crystal	symmetry	theory	predicted band gap [eV]
EuB2F8	C2/m	ML-HSE	4.54